Surrogate-model predictions

rhombohedral B(10-11)/antifluorite Na2Te(111) / ML-estimated r2SCAN+rVV10 / ideal work of separation: 1.09 J/m^2
α-W(111)/body-centered cubic Mo(110) / ML-estimated r2SCAN+rVV10 / ideal work of separation: 5.12 J/m^2
Pnma Co2Si(100) on Cmcm FeAl6(111) / ML-estimated r2SCAN+rVV10 / ideal work of separation: 4.47 J/m^2
defect chalcopyrite ZnIn2Se4(001)/cubic GaAs(100) / ML-estimated r2SCAN+rVV10 / ideal work of separation: 2.05 J/m^2